Estimated by a model fitted to DFT

- Re (10-10)/FeF2 (101): ML-estimated r²SCAN+rVV10 (remark: this method failed a lab check: work of separation) separation work 1.8 J/m²
- BaMg2As2 (0001)/CdTe (111)A: ML-estimated r²SCAN+rVV10 separation work 0.8 J/m²
- SnO (001) (litharge structure) covered by CuPd (110): ML-estimated r²SCAN+rVV10 (remark: this method failed a lab check: a work of adhesion's change between two substrates) ideal work of separation (W_sep) 1.8 J/m²
- Pd2B (101)/PbTe (110): ML-estimated r²SCAN+rVV10 (remark: this method failed a lab check: work of separation) separation work 1.2 J/m²
- Ni3S2 (10-11)/NiSb (0001): ML-estimated r²SCAN+rVV10 separation work 2.4 J/m²
- Ag2F (10-10)/AgAlSe2 (101): ML-estimated r²SCAN+rVV10 (remark: this method failed a lab check: work of separation) separation work 1.1 J/m²
- P4/mmm CuAu(110) on P4mm BaTiO3(110): ML-estimated r²SCAN+rVV10 (remark: this method failed a lab check: work of separation) separation work 1 J/m²
- Ni2B (112) (CuAl2 structure) covered by Sb (0001): ML-estimated r²SCAN+rVV10 (remark: this method has passed no lab check, and failed one on pairs that react) ideal work of separation (W_sep) 2 J/m²
- SrAg5 (10-10)/MoP (10-11): ML-estimated r²SCAN+rVV10 separation work 2.1 J/m²
- Cmcm V2B3(010) on I4/mmm Sr4P2O(001): ML-estimated r²SCAN+rVV10 (remark: this method failed a lab check: work of separation) separation work 1.4 J/m²
- Ca3SnO (100)/BaCl2 (100): ML-estimated r²SCAN+rVV10 separation work 0.6 J/m²
- R-3m KYS2(0001) on Pnnm Bi2O2S(021): ML-estimated r²SCAN+rVV10 separation work 0.7 J/m²